Properties predicted by machine learning.

a Cu8In8Zr2TmCa(110) slab (space group F-43m, no. 216) was studied in ML-r2SCAN, where its surface formation energy equals 1.22 J m⁻².
Within ML-r2SCAN, the (211) surface of Ca4Hf3Ti9C4 (space group Pm-3m) is found to have a surface formation energy of 1.37 J m⁻².